Estimates, from a fitted model

Lab notebook, p. 12: ordered Li₀.₅Na₁.₅RhO₃, ML-estimated compression modulus = 90 gigapascals
Lab notebook, p. 12: Cd₂Os₂S₇, ML-estimated compression modulus = 58 gigapascals
Lab notebook, p. 12: Rb₃N, ML-estimated compression modulus = 9 gigapascals
Lab notebook, p. 12: Y₀.₉₅Dy₀.₀₅O, ML-estimated compression modulus = 160 gigapascals
Lab notebook, p. 12: EuRhAs, ML-estimated compression modulus = 90 gigapascals
Lab notebook, p. 12: Sr₄RbB₃N₆, ML-estimated compression modulus = 62 gigapascals
Lab notebook, p. 12: ZrRu₄P₁₂ (Im3̄, cubic), ML-estimated compression modulus = 220 gigapascals
Lab notebook, p. 12: Sr2NbFeO6, ML-estimated compression modulus = 200 gigapascals